# Predictions of a model fitted to DFT for real and hypothetical materials

crystal, symmetry, system, method, result
Mn2InCo3Se8, R-3m, at 300 K, ML-r2SCAN, isotopically pure lattice thermal conductivity 6.8 W m⁻¹ K⁻¹
SrMg2O3, C2/m, at 300 K, ML-r²SCAN+rVV10, isotopically pure lattice thermal conductivity 4.2 W m⁻¹ K⁻¹
CuScSe2, R3m, at 300 K, ML-r2SCAN, isotopically pure lattice thermal conductivity 3.5 W m⁻¹ K⁻¹
BeCdSi2As4, P-1, at 300 K, ML-r2SCAN, isotopically pure lattice thermal conductivity 14.0 W m⁻¹ K⁻¹
Ga2SnTe, I-42d, temperature: 300, ML-r²SCAN+rVV10, "Tr(κL)/3 of the isotopically pure material at room temperature (BTE, r2SCAN functional) 9.4 W m⁻¹ K⁻¹"
LiSrSbS3, P21/c, temperature: 300, ML-r²SCAN+rVV10, "Tr(κL)/3 of the isotopically pure material at room temperature (BTE, r2SCAN functional) 1.46 W m⁻¹ K⁻¹"
Th5ZnH15C5N9, P2_12_12_1, temperature: 300, ML-r²SCAN+rVV10, "Tr(κL)/3 of the isotopically pure material at room temperature (BTE, r2SCAN functional) 1.75 W m⁻¹ K⁻¹"
Ga2TaO5, Pnnm, at 300 K, ML-r2SCAN, isotopically pure lattice thermal conductivity 2.47 W m⁻¹ K⁻¹